Compound  Theory  Remark  VBM of the first layer relative to the second layer [eV]
In0.5Al0.5As/GaSb on Al0.9375Ga0.0625Sb(001)  ML-HSE06 with spin–orbit coupling  this method failed a lab check  -0.66